# Approximate values from a learned model for known or invented materials (not calculations)

We ran ML-r²SCAN on V4Ir (P3121) and found that its elastic constant C13 is 174 GPa.
When Lu(OH)₂F (P2₁/m) is calculated with ML-r²SCAN, the elastic constant C13 is 52 GPa.
When Dy3Mg3Cu2Pt (Amm2) is calculated with ML-r²SCAN, the elastic constant C13 is 64 GPa.
When Ta₆La (R3̄) is calculated with ML-r²SCAN, the elastic constant C13 is 100 GPa.
When KMgCdAgF₆ (P1) is calculated with ML-r²SCAN, the elastic constant C13 is 51 GPa.
We ran ML-r²SCAN on Zr₃Nb₈Ni₄W₃ (P2/m) and found that its elastic constant C13 is 135 GPa.
We ran ML-r²SCAN+rVV10 on C₆H₁₀BF₄N₃O₂ (P2₁) and found that its elastic constant C13 is 13 GPa.
When Sr₂Pt₄Al₃Si (P4̄m2) is calculated with ML-r²SCAN, the elastic constant C13 is 101 GPa.
We ran ML-r²SCAN on VZr₄C₄ (I4/m) and found that its elastic constant C13 is 102 GPa.
When BaPSe3 (P21/c) is calculated with ML-r²SCAN+rVV10, the elastic constant C13 is 19 GPa.
We ran ML-r²SCAN+rVV10 on HgSiSeS₂ (C2/m) and found that its elastic constant C13 is 14 GPa.
When SnSc₃Au₄ (R3̄m) is calculated with ML-r²SCAN, the elastic constant C13 is 81 GPa.
We ran ML-r²SCAN on LaMo₆Mg₄ (P6̄m2) and found that its elastic constant C13 is 71 GPa.
We ran ML-r²SCAN on Y2MgCo2 (Cmmm) and found that its elastic constant C13 is 42 GPa.
We ran ML-r²SCAN+rVV10 on Ca₂GeSe₃ (Immm) and found that its elastic constant C13 is 35 GPa.
When Zn₂Se₃O₈ (C2/c) is calculated with ML-r²SCAN, the elastic constant C13 is 27 GPa.